Estimated by a model fitted to DFT

| crystal | theory | remark | result |
|---|---|---|---|
| Cmc21 BaMgF4(010) on R-3m SrCN2(11-20) | ML-predicted r2SCAN+rVV10 | - | work of interfacial separation 0.6 J m⁻² |
| I4/mcm Zr2Ni(110) on P63/mmc Ti2GaC(0001) | ML-predicted r2SCAN+rVV10 | - | work of interfacial separation 3.9 J m⁻² |
| R-3c Al2O3(0001) on P63mc ZnO(10-10) | ML-predicted r2SCAN+rVV10 | - | work of interfacial separation 1.7 J m⁻² |
| I4/mmm TiH2 (101) covered by C2/m Nb6C5 (110) | ML-predicted r2SCAN+rVV10 | - | work of interfacial separation 2.7 J m⁻² |
| Fm-3m TiN (100) covered by I4/mmm Mn2Au (110) | ML-predicted r2SCAN+rVV10 | - | work of interfacial separation 1.5 J m⁻² |
| Fm-3m Pb (100) covered by P63/mmc Co (10-11) | ML-predicted r2SCAN+rVV10 | - | work of interfacial separation 2.1 J m⁻² |
| Pnma SrSnO3 (001) covered by Pm-3m ZrRu (110) | ML-predicted r2SCAN+rVV10 | this method failed a lab check: work of separation | work of interfacial separation 3.6 J m⁻² |
| Pnnm PtGe2(010) on R-3m RbTmS2(10-14) | ML-predicted r2SCAN+rVV10 | this method failed a lab check: work of separation | work of interfacial separation 0.8 J m⁻² |
| TiAl (101)/Sr-ended SrHfO3 (101) interface | ML-predicted r2SCAN+rVV10 | this method failed a lab check: a work of adhesion's change between two substrates | work of separation (WoS) 1.1 J m⁻² |
| C2/c GdNbO4(010) on P21/c TaON(111) | ML-predicted r2SCAN+rVV10 | - | work of interfacial separation 1.1 J m⁻² |
| R3m GeTe (11-20) covered by I4/mcm RbN3 (001) | ML-predicted r2SCAN+rVV10 | - | work of interfacial separation 0.3 J m⁻² |
| Pm-3m VTc (100) covered by P63/mmc Mg (10-11) | ML-predicted r2SCAN+rVV10 | - | work of interfacial separation 3.5 J m⁻² |